Estimates for ideal, clean interfaces

We ran ML-predicted r2SCAN+rVV10 on HfSiO4 (101) covered by Zn (0001) (remark: this method failed a lab check: a work of adhesion's change between two substrates) and found that its interface separation energy is 0.88 J/m².
We ran ML-predicted r2SCAN+rVV10 on a film of Fm-3m ZrC (100) on P2/c ZnWO4 (010) (remark: this method failed a lab check: work of separation) and found that its work of separation per unit area is 1.59 J/m².
We ran ML-predicted r2SCAN+rVV10 on W(110) on NbN(001) (rock salt structure) (remark: this method has passed no lab check, and failed one on pairs that react) and found that its interface separation energy is 3.45 J/m².
When a film of Pm-3m CoGa (111) on P6_3/m Nb3S4 (10-10) is calculated with ML-predicted r2SCAN+rVV10, the work of separation per unit area is 2.53 J/m².
When MoSi2 (110) covered by Ag (111) is calculated with ML-predicted r2SCAN+rVV10 (remark: this method has passed no lab check, and failed one on pairs that react), the interface separation energy is 2.23 J/m².
When a film of Fm-3m Cu (111) on Cmc2_1 Y3GaO6 (110) is calculated with ML-predicted r2SCAN+rVV10 (remark: this method failed a lab check: work of separation), the work of separation per unit area is 0.97 J/m².
When a film of R-3m Sb (0001) on Pm-3m YbHg (111) is calculated with ML-predicted r2SCAN+rVV10, the work of separation per unit area is 1.29 J/m².
When Pm-3m ScRh3(100) on F-43m HoAuSn(110) is calculated with ML-predicted r2SCAN+rVV10 (remark: this method failed a lab check: work of separation), the work of separation per unit area is 3.73 J/m².
We ran ML-predicted r2SCAN+rVV10 on a film of Fm-3m KBr (110) on P6_3/mmc BN (0001) and found that its work of separation per unit area is 0.23 J/m².
We ran ML-predicted r2SCAN+rVV10 on P213 FeSi(100) on F-43m ZnTe(110) and found that its work of separation per unit area is 1.27 J/m².
When a film of Pbcn Mo2C (010) on P-3m1 ZrTe2 (0001) is calculated with ML-predicted r2SCAN+rVV10, the work of separation per unit area is 1.57 J/m².
When Cmcm TiSi2(001) on P-3m1 Ag2F(10-10) is calculated with ML-predicted r2SCAN+rVV10, the work of separation per unit area is 2.21 J/m².
When Fm-3m Co2MnGa(111) on P-3m1 BaMg2As2(0001) is calculated with ML-predicted r2SCAN+rVV10 (remark: this method failed a lab check: work of separation), the work of separation per unit area is 2.06 J/m².
We ran ML-predicted r2SCAN+rVV10 on a film of Im-3m Na (100) on Pnnm Pd2B (010) and found that its work of separation per unit area is 1.78 J/m².
When a film of P4_2/mnm TaO2 (100) on I4/mmm Ba2ZrS4 (001) is calculated with ML-predicted r2SCAN+rVV10 (remark: this method failed a lab check: work of separation), the work of separation per unit area is 0.94 J/m².
When a film of Fm-3m YB12 (110) on R-3 MgPdF6 (01-12) is calculated with ML-predicted r2SCAN+rVV10 (remark: this method failed a lab check: work of separation), the work of separation per unit area is 3.88 J/m².
When a film of R-3c Fe2O3 (01-12) on Fm-3m SrO (100) is calculated with ML-predicted r2SCAN+rVV10, the work of separation per unit area is 2.06 J/m².
When a film of P6_3/mmc Ti (10-10) on I4_1/amd NbBO4 (110) is calculated with ML-predicted r2SCAN+rVV10 (remark: this method failed a lab check: work of separation), the work of separation per unit area is 3.68 J/m².
When a film of P6_3/mmc Zr (10-11) on Cccm SrGa2Te4 (010) is calculated with ML-predicted r2SCAN+rVV10 (remark: this method failed a lab check: work of separation), the work of separation per unit area is 1.65 J/m².
When a film of P6_3/mmc RhTe (10-10) on Pnma LaCrO3 (100) is calculated with ML-predicted r2SCAN+rVV10 (remark: this method failed a lab check: work of separation), the work of separation per unit area is 0.57 J/m².
We ran ML-predicted r2SCAN+rVV10 on a film of Fm-3m Au (111) on P2_12_12_1 GeF2 (101) (remark: this method failed a lab check: work of separation) and found that its work of separation per unit area is 0.56 J/m².
When a film of R-3m Sr3P2O8 (01-12) on Pnma ScAlO3 (001) is calculated with ML-predicted r2SCAN+rVV10, the work of separation per unit area is 1.7 J/m².
When P-6m2 WC(10-10) on F-43m AlAs(100) is calculated with ML-predicted r2SCAN+rVV10 (remark: this method failed a lab check: work of separation), the work of separation per unit area is 2.29 J/m².
When ZrSi2 (001) covered by Ni (111) is calculated with ML-predicted r2SCAN+rVV10 (remark: this method has passed no lab check, and failed one on pairs that react), the interface separation energy is 3.97 J/m².
We ran ML-predicted r2SCAN+rVV10 on a film of Fd-3m Ge (110) on Fm-3m Mg2Sn (110) and found that its work of separation per unit area is 1.38 J/m².
We ran ML-predicted r2SCAN+rVV10 on a film of P4/nmm InBi (001) on Pmn2_1 AgCd2GaS4 (100) (remark: this method failed a lab check: work of separation) and found that its work of separation per unit area is 0.54 J/m².
When Pm-3m HoHg(110) on I-42m Cu2CdGeTe4(001) is calculated with ML-predicted r2SCAN+rVV10 (remark: this method failed a lab check: work of separation), the work of separation per unit area is 1.71 J/m².
We ran ML-predicted r2SCAN+rVV10 on a film of Pm-3m BaMoO3 (111) on P-3m1 HfTe2 (0001) and found that its work of separation per unit area is 1.01 J/m².
We ran ML-predicted r2SCAN+rVV10 on Pm-3m LuMg(100) on Fm-3m HfB12(111) and found that its work of separation per unit area is 4.91 J/m².
We ran ML-predicted r2SCAN+rVV10 on a film of P6_3/mmc PtSb (10-11) on P6_3/mmc C (0001) and found that its work of separation per unit area is 0.44 J/m².
We ran ML-predicted r2SCAN+rVV10 on a film of Cm ScAl3N4 (010) [wurtzite (11-20)] on Pnnm OsP2 (010) and found that its work of separation per unit area is 2.17 J/m².
When a film of Cmcm LaRh (010) on Fm-3m SrF2 (111) is calculated with ML-predicted r2SCAN+rVV10 (remark: this method failed a lab check: work of separation), the work of separation per unit area is 0.49 J/m².